Surrogate-model predictions

Formula, Functional, Work of separation W_sep [J/m^2]
F-43m AlSb(100) on F-43m LiAlSi(110), ML-r2SCAN+rVV10, 0.98